Approximate values from a learned model:

Q: What does an ML model of the study of adsorption in HSE06+D4 (starting from r²SCAN's structures) give for the NiPdSn2(001) surface (space group Pmmn, No. 59)?
A: The E_ads of CO (HSE06+D4) is -1.15 eV.

Task: estimate the ML-RPBE result for the NaScTe2(102) surface (space group I-42d, No. 122).
Answer: *OH adsorption energy ΔE from RPBE -0.23 eV

Task: estimate the ML-RPBE result for the SrBiMo4O8(10-13) surface (space group P63/mmc, No. 194).
Answer: RPBE-calculated nitrogen adsorption energy ΔE_N* -0.42 eV

Task: estimate the ML model of the study of adsorption in HSE06+D4 (starting from r²SCAN's structures) result for the BeSb3Te6As3(111) surface (space group C2/c, No. 15).
Answer: HSE06+D4 adsorption energy of nitrogen 1.22 eV

Q: What does an ML model of the study of adsorption in HSE06 (starting from r²SCAN's structures) give for the (100) surface of VCu2Bi (space group Pmm2)?
A: The CO adsorption energy (HSE06) is -1.28 eV.

Q: What does ML-RPBE give for the (10-10) surface of Mg16Zn6Ag5Ir4Pd2 (space group P-3m1)?
A: The RPBE-calculated hydrogen adsorption energy ΔE_H* is -0.33 eV.

Task: estimate the ML-RPBE result for the Li5Cu9P7(10-10) surface (space group P-6, No. 174).
Answer: RPBE-calculated nitrogen adsorption energy ΔE_N* 0.62 eV

Task: estimate the ML-RPBE result for the Sr5Pb4(031) surface (space group Pnma, No. 62).
Answer: *CO adsorption energy ΔE from RPBE -0.61 eV

Q: What does ML-RPBE give for the LaPt2Al3(10-10) surface (space group P6/mmm, No. 191)?
A: The *CO adsorption energy ΔE from RPBE is -1.01 eV.

Q: What does an ML model of the study of adsorption in HSE06+D4 (starting from r²SCAN+rVV10's structures) give for the Ir4Cu3Al(103) surface (space group I4/mmm, No. 139)?
A: The HSE06+D4 adsorption energy of sulfur is -2.51 eV.

Q: What does an ML model of the study of adsorption in HSE06+D4 (starting from r²SCAN's structures) give for the CaHo3Ge2B3Rh11(110) surface (space group P-4m2, No. 115)?
A: The E_ads of CO (HSE06+D4) is -2.58 eV.

Q: What does ML-DFT-r2SCAN give for the Mg2NbCu5B2(100) surface (space group P4/mbm, No. 127)?
A: The hydrogen adsorption energy calculated with the r²SCAN functional is -0.84 eV.

Q: What does ML-DFT-r2SCAN give for the AgPSe(100) surface (space group Pnma, No. 62)?
A: The hydrogen adsorption energy calculated with the r²SCAN functional is 0.66 eV.

Task: estimate the ML-RPBE result for the (112) surface of TmPdGa5 (space group P4/mmm).
Answer: RPBE-calculated hydrogen adsorption energy ΔE_H* 0.08 eV

Q: What does ML-DFT-r2SCAN give for the (110) surface of Ti4NiBi2 (space group I4/mcm)?
A: The carbon adsorption energy calculated with the r²SCAN functional is 1.44 eV.

Task: estimate the ML model of the study of adsorption in HSE06+D4 (starting from r²SCAN's structures) result for the (101) surface of Ti2Pt2In (space group P42/mnm).
Answer: E_ads of CO (HSE06+D4) -1.98 eV